Surrogate-model predictions for materials that may not exist.

Formula  Symmetry  Case  Functional  Remark  Result
NH4TiPO4·H2O  Pmn2_1  -  ML-r²SCAN+U+rVV10  -  ΔE_f -1.6 eV per atom
ZrZnSb2  Amm2  (100) facet  ML-r2SCAN meta-GGA  -  surface energy σ 0.8 J m⁻²
interface between crystalline Hf3ZrN4 and ZrO2  -  -  ML-r2SCAN meta-GGA  a learned potential made the glass; this method failed a lab check  gate electrode EWF 3.5 eV
SbO2(OH)  Fdd2  -  ML-r2SCAN meta-GGA  -  low-frequency dielectric constant 9
LiTl2Zn3GaTe6  P-1  -  ML-r²SCAN+rVV10  -  incompressibility 28 GPa
ML TiS3/1T-TaSe2  -  -  ML-r²SCAN+rVV10 with HSE06 band edges  this method failed a lab check  n-type barrier height 0.5 eV
Hf8Fe3RuC4  Immm  -  ML-HSE06 hybrid DFT  -  predicted bandgap energy 0.0 eV
BaAsF6  P-1  -  ML-HSE06 hybrid DFT  -  predicted bandgap energy 3.3 eV
Y4Sc2O9  P2_1/c  neutral vacant Sc site, Sc-rich  ML-r2SCAN meta-GGA  -  E_form 13.2 eV
ML MoSSe (S side down)/Ni(111)  -  -  ML-r²SCAN+rVV10  -  unrelaxed work of adhesion 1.5 J m⁻²
MnAg4Au4  I4/mmm  (102) facet  ML-RPBE  -  ΔE_H (RPBE) 0.2 eV
InGa2P3  Cc  -  ML-HSE06 hybrid DFT  -  optical dielectric constant 9
Rh2Bi  Pnma  (001) facet  ML-r2SCAN meta-GGA  -  r²SCAN adsorption energy of F 0.0 eV
WSi2(101) on NaI(100)  -  -  ML-r²SCAN+rVV10  this method failed a lab check  work of separation 0.3 J m⁻²
bilayer PdS2  -  -  ML-r²SCAN+rVV10  this method failed a lab check  work of separation 0.40 J m⁻²
Cu(111)–NaTaO3(010) interface  -  -  ML-r²SCAN+rVV10 with HSE06 band edges  -  n-type barrier height 0.6 eV